ML estimates for materials that may not exist:

ML-r2SCAN+rVV10 run on bilayer LuBr(OH)2 (remark: this method failed a lab check) finished: work of separation = 0.747 J/m²
ML-r2SCAN+rVV10 run on BL GeBi2Te4 (remark: this method failed a lab check) finished: work of separation = 0.314 J/m²
ML-r2SCAN+rVV10 run on bilayer CdPSe3 (remark: this method failed a lab check) finished: work of separation = 0.249 J/m²
ML-r2SCAN+rVV10 run on bilayer NbTiTe4 (remark: this method failed a lab check) finished: work of separation = 0.372 J/m²
ML-r2SCAN+rVV10 run on bilayer LiI(H2O)2 (remark: this method failed a lab check) finished: work of separation = 0.346 J/m²
ML-r2SCAN+rVV10 run on bilayer SiSb2Te4 (remark: this method failed a lab check) finished: work of separation = 0.329 J/m²
ML-r2SCAN+rVV10 run on BL AgBi2S2O6F6 (remark: this method failed a lab check) finished: work of separation = 0.332 J/m²
ML-r2SCAN+rVV10 run on BL FeO(OH) (remark: this method failed a lab check) finished: work of separation = 0.912 J/m²
ML-r2SCAN+rVV10 run on bilayer NbFeTe4 (remark: this method failed a lab check) finished: work of separation = 0.365 J/m²
ML-r2SCAN+rVV10 run on bilayer BiTe2S (remark: this method failed a lab check) finished: work of separation = 0.356 J/m²
ML-r2SCAN+rVV10 run on BL FeSe2 (remark: this method failed a lab check) finished: work of separation = 0.422 J/m²
ML-r2SCAN+rVV10 run on BL VFe2O2 (remark: this method failed a lab check) finished: work of separation = 0.434 J/m²
ML-r2SCAN+rVV10 run on BL LuOI (remark: this method failed a lab check) finished: work of separation = 0.265 J/m²
ML-r2SCAN+rVV10 run on BL ScAgP2Se6 (remark: this method failed a lab check) finished: work of separation = 0.253 J/m²
ML-r2SCAN+rVV10 run on BL Ta3GeTe6 (remark: this method failed a lab check) finished: work of separation = 0.364 J/m²
ML-r2SCAN+rVV10 run on bilayer Bi2TeSe2 (remark: this method failed a lab check) finished: work of separation = 0.291 J/m²